Predictions of a model fitted to DFT for real and hypothetical materials.

- NiYSb<sub>2</sub>SF<sub>13</sub> [R3]: ML-PBEsol+U electronic permittivity 2.26
- GaIn<sub>2</sub>La<sub>3</sub>Te<sub>9</sub> [Pna2<sub>1</sub>]: ML-r2SCAN meta-GGA electronic permittivity 10.1